Machine-learning estimates, not calculations

Formula & Method & Remark & Result \\
\hline
SrPd2(100) (Fd-3m)/Ni2B(101) (I4/mcm) interface & ML-r²SCAN+rVV10 & - & work of interfacial separation 2.77 J m-2 \\
Rb2SnCl6(111) (Fm-3m)/RbYS2(0001) (R-3m) interface & ML-r²SCAN+rVV10 & - & work of interfacial separation 0.23 J m-2 \\
I-42d MgGeAs2(100) on I-42m Cu2CdSiTe4(103) & ML-r²SCAN+rVV10 & - & work of interfacial separation 0.73 J m-2 \\
Fm-3m Rh(110) on R-3m Ba3P2O8(0001) & ML-r²SCAN+rVV10 & this method failed a lab check: work of separation & work of interfacial separation 0.79 J m-2 \\
NbAs(101) (I4_1md)/Nb2B3(010) (Cmcm) interface & ML-r²SCAN+rVV10 & - & work of interfacial separation 3.48 J m-2 \\
Ag(111)/KMgF3(110) (cubic perovskite type) stack & ML-r²SCAN+rVV10 & this method failed a lab check: a work of adhesion's change between two substrates & work of separation (WoS) 0.42 J m-2 \\
F-43m CdTe(100) on Fm-3m KBr(100) & ML-r²SCAN+rVV10 & - & work of interfacial separation 0.31 J m-2 \\
P4/mmm TiAlN2(001) [rock salt (100)] on I-42d CdSnP2(110) & ML-r²SCAN+rVV10 & this method failed a lab check: work of separation & work of interfacial separation 1.74 J m-2 \\